Machine-learning estimates, not calculations

[ML-r2SCAN+rVV10] fcc Au(100) on tetragonal AgGaSe₂(103) (remark: this method failed a lab check: work of separation): work of separation = 1.22 J/m²